Q: What does ML-r²SCAN give for a Be₅Au/c-BN(001) Schottky contact?
A: The interfacial energy σ is 1.72 J m-2.

Task: estimate the ML-r²SCAN result for a LaCu₂/4H-SiC(0001) Schottky contact.
Answer: interfacial energy σ 1.25 J m-2